Compound, Symmetry, Method, Shear modulus of elasticity [GPa]
Mg2HfTe4, Cmmm, ML-r2SCAN+rVV10, 25